Machine-learning estimates, not calculations

monoclinic HfO2 in P21/c, Na_i interstitial beside Re on the Hf site
functional: ML-HSE06
binding energy in the neutral charge state: 1.21 eV

β-Si3N4, complex of P in place of one Si atom and a Li_i interstitial
functional: ML-HSE06
binding energy (Fermi level at mid-gap): -0.55 eV